Machine-learning estimates, not calculations

## monoclinic HfO2 (P21/c), Sn substituting for Hf next to interstitial N
ML-predicted HSE06 results
remark: shallow levels aren't counted
transition level for +1/-1 relative to the VBM: 2.56 eV